About these data: all values are estimated by a machine-learned model of the named method and are neither calculated nor measured. Some random noise has been added.

Estimated association energy (> 0 is attractive) for neutral defects for Pt on Ge's site next to S on Ge's site in diamond-cubic Ge (Fd-3m) (ML-predicted HSE06): about 1.8 eV.
For a system consisting of an extra Pd atom between lattice sites bound to a vacancy whose nearest neighbours include four Al in Ge, the ML-predicted HSE06 trapping energy (energy released when the neutral cluster binds one more neutral interstitial) is 3.11 eV.
The ML-predicted HSE06 value of the total association energy (energy released when the vacancy and all dopants come together, all species neutral) for the N2V cluster in diamond cubic Si (Fd-3m) is about 4.98 eV.
For the vacancy-centred Te3V cluster in diamond cubic Si (Fd-3m) after capturing N at an interstitial site (remark: all defects neutral), the interstitial-to-cluster binding energy expected from ML-predicted HSE06 is 1.5 eV.
With exchange and correlation described by ML-predicted HSE06, the binding energy of the added interstitial for a vacancy whose nearest neighbours include three Ga in α-germanium with one Ag atom in an interstitial position attached (remark: all defects neutral) is 3.2 eV.
Method: ML-predicted HSE06; property: binding energy (positive if they attract) (between neutral defects); structure: substitutional Al neighboring substitutional vanadium in α-germanium; value: about 0.2 eV.
For a system consisting of a substitutional Sr impurity at the Si site adjacent to a substitutional Mn impurity at the Ge site (Sr_Si–Mn_Ge) in zincblende Si₀.₅Ge₀.₅ (an ordered alloy), the ML-predicted HSE06 binding energy (positive if they attract) (between neutral defects) is 1.91 eV.
When a monovacancy with two Ga substituted in its first shell in germanium with an extra Al atom between lattice sites attached (remark: all defects neutral) is treated with ML-predicted HSE06, the binding energy of the added interstitial is 4.6 eV.
The ML-predicted HSE06 value of the complex binding energy (neutral defects, positive if bound) for gallium at the germanium position neighboring a manganese interstitial (Ga_{Ge}–Mn_{i}) in zincblende SiGe (F-43m, an ordered alloy) is 1.38 eV.
Note that the ML-predicted HSE06 association energy (energy cost of separating the pair) for neutral defects for Ga on Ge's site next to interstitial W in zinc-blende SiGe (F-43m, an ordered alloy) is 1.4 eV.
Property: association energy for neutral defects (> 0 is attractive); system: a complex of a substitutional Re dopant and a substitutional Re dopant in Si; ML-predicted HSE06 value: about 1.20 eV.
With ML-predicted HSE06, the attachment energy (one extra neutral interstitial joining a neutral cluster, positive if bound) for diamond cubic Si (Fd-3m) containing Mo at an interstitial site attached to a vacancy decorated with one Se on adjacent substitutional sites is 3.24 eV.
Entry for Co on Si's site next to Mo on Si's site in diamond cubic Si (Fd-3m): ML-predicted HSE06 association energy for neutral defects (> 0 is attractive) = 1.1 eV.
Evaluating the stepwise interstitial binding energy for diamond-cubic Ge (Fd-3m) containing the Ni interstitial attached to the SeV cluster (remark: all defects neutral) with ML-predicted HSE06 gives 2.8 eV.
The interstitial detachment energy (cost of moving the added interstitial far from the cluster, all species neutral) obtained with ML-predicted HSE06 for the complex formed when the H interstitial joins a cluster of four Zn substituted next to a vacancy in Si is 2.1 eV.
In the ML-predicted HSE06 description of a pair made of an Ag interstitial and an Ag interstitial in zinc-blende SiGe (modeled as an ordered alloy), the E_b for neutral defects (positive means attraction) is 0.85 eV.
The value we adopt for the ML-predicted HSE06 total complex binding energy (summed formation energies of the neutral constituents minus that of the neutral cluster) of a dopant-vacancy complex of composition TeP2V in diamond-cubic Ge (Fd-3m) is about 5.18 eV.
